Estimated by a model fitted to DFT

Task: estimate the ML-r2SCAN+rVV10 result for a film of LaBi (100) (Fm3̄m) on Ba₂NF (011̄2) (R3̄m) (remark: this method failed a lab check: work of separation).
Answer: work of separation 0.4 J/m²

Q: What does ML-r2SCAN+rVV10 give for a film of SnO (001) (P4/nmm) on LiOH (001) (P4/nmm)?
A: The work of separation is 0.17 J/m².

Q: What does ML-r2SCAN+rVV10 give for a film of Cs (100) (Im3̄m) on SrMg₂As₂ (101̄1) (P3̄m1) (remark: this method failed a lab check: work of separation)?
A: The work of separation is 0.29 J/m².

Task: estimate the ML-r2SCAN+rVV10 result for a film of Pb (110) (Fm3̄m) on Ag₂BaSnS₄ (001) (I222) (remark: this method failed a lab check: work of separation).
Answer: work of separation 0.47 J/m²

Q: What does ML-r2SCAN+rVV10 give for a film of Ir (100) (Fm3̄m) on Nb₅Te₄ (100) (I4/m)?
A: The work of separation is 2.07 J/m².

Task: estimate the ML-r2SCAN+rVV10 result for P-3m1 PtSe2(0001) on P63/mmc Li3As(0001) (remark: this method failed a lab check: work of separation).
Answer: work of separation 0.57 J/m²

Task: estimate the ML-r2SCAN+rVV10 result for Ce (001) on a LaGaO₃ (010) substrate (remark: this method failed a lab check: a work of adhesion's change between two substrates).
Answer: work of separation 3.75 J/m²

Q: What does ML-r2SCAN+rVV10 give for a film of TaSi₂ (101̄1) (P6₄22) on In (001) (I4/mmm)?
A: The work of separation is 1.71 J/m².

Task: estimate the ML-r2SCAN+rVV10 result for a film of TiH₂ (101) (I4/mmm) on TiO₂ (110) (P4₂/mnm) (remark: this method failed a lab check: work of separation).
Answer: work of separation 1.41 J/m²

Q: What does ML-r2SCAN+rVV10 give for Im-3m Li(110) on P-3m1 La2O2S(01-11) (remark: this method failed a lab check: work of separation)?
A: The work of separation is 0.74 J/m².

Task: estimate the ML-r2SCAN+rVV10 result for a film of LiTl (100) (Pm3̄m) on Hf₂S (101̄2) (P6₃/mmc).
Answer: work of separation 2.38 J/m²

Q: What does ML-r2SCAN+rVV10 give for a film of TbAs (100) (Fm3̄m) on SrN₆ (001) (Fddd) (remark: this method failed a lab check: work of separation)?
A: The work of separation is 0.58 J/m².

Task: estimate the ML-r2SCAN+rVV10 result for a film of TbMg (100) (Pm3̄m) on Cu₂HgSiS₄ (010) (Pmn2₁) (remark: this method failed a lab check: work of separation).
Answer: work of separation 3.08 J/m²

Task: estimate the ML-r2SCAN+rVV10 result for a film of LaVO₄ (010) (P2₁/c) on RbSmO₂ (101̄1) (R3̄m).
Answer: work of separation 1.06 J/m²

Q: What does ML-r2SCAN+rVV10 give for Rh (111) on a HfGeO₄ (112) substrate (remark: this method failed a lab check: a work of adhesion's change between two substrates)?
A: The work of separation is 2 J/m².

Q: What does ML-r2SCAN+rVV10 give for a film of Yb (100) (Fm3̄m) on Cu₃Au (111) (Pm3̄m)?
A: The work of separation is 2.5 J/m².